Neural-network predictions for real and hypothetical materials (not calculations).

When chromium dinitride (CrN2) (space group I4/m) is calculated with ML-r2SCAN, quasi-harmonic to first order, the mean linear thermal expansion at 300 K by r2SCAN is 3.5 10⁻⁶/K. We ran ML-r2SCAN on a-SiLaYOx (Si:La:Y = 39:36:25) (remark: a learned potential made the glass) and found that its predicted gap with tail states is 4.47 eV. When TlHo2Ag3Te5 (space group Cmcm) is calculated with ML-r2SCAN+rVV10, the formation energy is -0.84 eV per atom. We ran ML-r2SCAN+rVV10 on PuSc2K2S6 (space group C2/m) and found that its predicted band gap is 0.87 eV.